Formula	Symmetry	Functional	Result
KHgAs₃(CN)₆	#149	ML-r2SCAN shifted to the HSE06 gap	refractive index at 589 nm 2.03
Hf₃ScTa₂Sb₂C₄	#123	ML-r2SCAN	rms Fermi velocity 4.99 ×10⁵ m/s
Hf₂VMoC₄	#10	ML-r2SCAN	Poisson ratio 0.206
MgGeIrO₆	#163	ML-r2SCAN	distance to the next conduction band of its spin 0.02 eV
ordered Hf₀.₅Zr₁.₅Pt	#99	ML-r2SCAN	absorption of a small sphere in water (700 to 1350 nm) 4.32 μm²/μm³
CoPdPt₂	#123	ML-r2SCAN	states at Fermi level with spin-orbit coupling 0.88 per eV per atom
KNa₂GaS₃	#12	ML-r2SCAN+rVV10 shifted to the HSE06 gap	direct absorption at 589 nm 0.0 per μm
Sc2TeS2	Fdd2	ML-r2SCAN	elastic constant (C66) 30.2 GPa
Eu	#139	ML-r2SCAN	least unscreened plasma energy over polarisations 1.51 eV
Tl₂CeLuSe₄	#10	ML-r2SCAN+rVV10 shifted to the HSE06 gap	birefringence at long wavelengths 0.039
Y₂CuAuO₄	#187	ML-r2SCAN	largest longitudinal g 5 mV m/N
CaScInSn	#47	ML-r2SCAN	volume 25.0 Å³/atom